Machine-learning estimates, not calculations

At the ML-estimated r²SCAN+rVV10 level, Ti(0001) bonded to cubic perovskite-structured KTaO<sub>3</sub>(110) (remark: this method failed a lab check: a work of adhesion's change between two substrates) shows a work of separation (WoS) of 2.38 J m-2.
At the ML-estimated r²SCAN+rVV10 level, tetragonal AgInSe<sub>2</sub>(110) grown on cubic BaSnO<sub>3</sub>(110) shows a work of interfacial separation of 1.24 J m-2.